Output of a DFT surrogate for possibly hypothetical materials

ML-r2SCAN run on Ba9Sr4O13 (space group Fm-3m, cubic) finished: static εr = 42
ML-r2SCAN run on LuCrOS2 (space group C2/m, monoclinic) finished: static εr = 17
ML-r2SCAN run on BaCa2Si3S9 (space group P63/mmc) finished: static εr = 11
ML-r²SCAN and r²SCAN+rVV10 run on PbBi2Se4 (space group R-3m, rhombohedral) finished: static εr = 78
ML-r2SCAN run on Ac6PuO12 (space group R-3) finished: static εr = 18
ML-r2SCAN run on RaBe2N2 (space group I4/mcm, tetragonal) finished: static εr = 15
ML-r²SCAN0 run on Cs2SiSe3 (space group C2/m, monoclinic) finished: static εr = 7
ML-r2SCAN run on Ca4(CN2)N2 (space group Pnma, orthorhombic) finished: static εr = 15